Compound	Space group	Method	Imaginary dielectric function ε_2(633 nm)
hexagonal Y3Si5	-	ML-r2SCAN meta-GGA	26
ScHfMg2	P4mm	ML-r2SCAN meta-GGA	26